# Surrogate-model predictions for possibly hypothetical materials

Ir4YSi2 (Cmmm)
functional: ML-r²SCAN
remark: probably metallic, and in good metals electrons carry most of the heat
minimum lattice thermal conductivity: 0.97 W/(m K)